Machine-learning estimates, not calculations

- HfO2 [Pca21], C_Hf substitutional defect with one P atom in place of a host O atom as its nearest neighbour: ML-predicted HSE06 binding energy of the +3 complex 4 eV
- HfZrO4 [Pc], complex of substitutional rhenium on the zirconium sublattice and sulfur replacing an oxygen atom, an ordered alloy: ML-estimated HSE06 binding energy associated with Re_Zr(+3) + S_O(0) → Re_Zr–S_O(+3) 0.77 eV
- BN [F-43m], complex of C substituting for N and one Cd atom in place of a host B atom at nearest-neighbour separation: estimated HSE06 reaction energy gain for C_N(-1) + Cd_B(0) → C_N–Cd_B(-1) 0.59 eV
- 4H-SiC [P63mc], 1NN complex of Sn occupying one Si site with the Ge_Si substitutional defect: ML-HSE06 binding energy (Fermi level at the valence band's top) -0.08 eV